These calculated values have been blurred a little, so none is exact.

Using approximate HSE06, we find that the E(impurity at interface) − E(impurity in bulk Si) for B incorporated on Ge or Si sites at the boundary between the Ge layer and the underlying Si(111) (incorporated dose: 1.95x10^14 at/cm2) is about -0.57 eV.
System: substitutional In on Ge or Si sites at the Si0.5Ge0.5/Si(110) interface (incorporated dose: 1.19x10^14 at/cm2) (remark: the alloy is an ordered stand-in); functional: approximate HSE06; E(impurity at interface) − E(impurity in bulk Si): -0.19 eV.
Evaluating the E(impurity at interface) − E(impurity in bulk Si) for substitutional B on Ge or Si sites at the Si0.5Ge0.5/Si(110) interface (incorporated dose: 1.19x10^14 at/cm2) (remark: the alloy is an ordered stand-in) with approximate r2SCAN gives -0.15 eV.
At the approximate HSE06 level, the E(impurity at interface) − E(impurity in bulk Ge) for GaAs on Ge(001) with Pb incorporated on Ge sites at the interface (incorporated dose: 1.55x10^14 at/cm2) is about -0.2 eV.
System: an interstitial lithium impurity at the film-substrate interface of Si0.5Ge0.5 on Si(001) (incorporated dose: 0.84x10^14 at/cm2) (remark: the alloy is an ordered stand-in); functional: approximate r2SCAN; E(impurity at interface) − E(impurity in bulk Si): about 0.0 eV.
